Q: What does ML-r²SCAN give for ScGaTi2O7 (P21/c)?
A: The formation energy per atom is -3.2 eV per atom.

Task: estimate the ML-r2SCAN with HSE06 band edges result for HfPt3 on InGaP2(110) (remark: this method failed a lab check).
Answer: n-type Schottky barrier height 0.8 eV

Q: What does ML-r2SCAN+rVV10 with HSE06 band edges give for BeAl2O4 (100) with a Ta (110) overlayer?
A: The n-type Schottky barrier height is 4.3 eV.

Q: What does ML-r²SCAN give for Lu3Hf on an amorphous ZrO2 substrate (remark: a learned potential made the glass; this method failed a lab check)?
A: The EWF is 3.6 eV.